Surrogate-model predictions

compound  symmetry  method  Debye temperature [K]
Ni3Pt5  P42/mnm  ML-r²SCAN  321